compound; space group; case; theory; remark; result
MgCoRh2C; P4/mmm, #123; C vacancy (V_C) diffusion, path: the easiest; ML-r2SCAN on a learned potential's paths; -; migration energy 2.49 eV
Nb2PbO7; Pm, #6; -; ML-HSE; -; E_form -2.11 eV atom⁻¹
hexagonal PtSb(10-10)/monoclinic As2Te3(001) contact; -; -; ML-r2SCAN+rVV10 with HSE06 band edges; this method failed a lab check; barrier height Φ_Bn 0.33 eV
Rb2HgH4; Fddd, #70; -; ML-HSE; -; estimated band gap E_g 3.84 eV
Ir(111)–MgWO4(−111) interface; -; -; ML-r2SCAN+rVV10 with HSE06 band edges; -; barrier height Φ_Bn 1.30 eV
BAs(001) covered by Zr2Rh; -; -; ML-r2SCAN with HSE06 band edges; this method failed a lab check; barrier height Φ_Bn 1.05 eV
Y2Se3; R-3c, #167; neutral V_Se defect, selenium chemical potential at its upper limit; ML-r2SCAN+rVV10; -; E_form 4.82 eV
(0001)-oriented K3Na(TeO3)2 surface; P-3, #147; -; ML-RPBE; -; DFT (RPBE) adsorption energy for S* 0.92 eV
(001)-oriented KTi3Sn3 surface; Pmmn, #59; -; ML-r²SCAN; -; γ_surf 0.16 J/m²
Fm-3m PtIn2(111) on Pnma LaBO3(101), fit 3; -; -; ML-r2SCAN+rVV10 with HSE06 band edges; this method failed a lab check; barrier height Φ_Bn 2.94 eV
(110)-oriented FePt3 surface; Pm-3m, #221; -; ML-r²SCAN; -; electron work function 4.93 eV
Fr3V3O8; P-3m1; -; ML-r2SCAN+U; -; hole effective mass 6.5 mₑ
TiTaSi; Fmmm, #69; -; ML-r²SCAN; -; shear modulus μ 125 GPa
KTaO3/PbHfO3 on PbZr0.75Sn0.25O3(001); -; -; an ML model of a dielectric-dependent hybrid + SOC; this method failed a lab check; valence band offset ΔE_v (positive if lower in the second layer) -0.65 eV
BeGaIrO4; Pnma; -; ML-r²SCAN; -; estimated band gap E_g 2.13 eV
a-Ge0.14S0.86; -; -; ML-r2SCAN+rVV10; a learned potential made the glass; elastic modulus 10.6 GPa